Estimates, from a fitted model

# ML-estimated band gap [electron-volts]; ML-estimated static dielectric constant ε_s; ML-estimated average atomic volume [Å³]; ML-estimated highest phonon frequency [cm⁻¹]
Fe4 O7 S3 Si2 is 2.1 9.3 14.26 880
Ag2 Se4 W1 (space group I-42m) is 1.6 7.8 26.4 301
Cs3Sb1.77Bi0.23Cl9 is 2.9 11.6 33.2 310
CsPbI0.9Br2.1 is 2.2 20.1 40.7 131
Ca3 Cl1 In1 Te4 is 2.1 12.9 31.0 253
Ca3GaPd0.04P2.96 (space group Pnma) is 1.4 15.3 23.1 358
Bi1 Pb3 S12 V3 is 1.1 34.3 22.8 486
Ag1 Na1 Pt1 S3 is 1.5 12.5 20.4 373
Cl5 Gd3 O14 Si6 is 6.6 7.5 15.46 1024
In0.96Al0.04Se is 1.3 10.4 28.5 285
Ag1 Hg2 In1 Te4 is 0.19 16.9 33.0 165
Ba0.66Sr0.34CaSi is 1.0 26.9 31.9 246
Pb0.63Sr0.37Te is 1.0 45.1 34.9 116
RbNaO is 3.1 11.0 18.82 325
Ba1 K2 Sn1 Te4 is 1.5 10.5 37.5 195
As1 O8 P1 Sn2 is 4.1 10.1 13.63 1137